Surrogate-model predictions for possibly hypothetical materials:

ML-r2SCAN+rVV10 predicts that amorphous B0.35C0.35N0.3:H (20 at.% H, 2.270 g/cc) (remark: a learned potential made the glass) has a Young's modulus E of 219 GPa.
ML-r2SCAN+rVV10 predicts that MnScSe5Sr2 (Cmc2_1) has a formation energy of -1.78 eV/atom.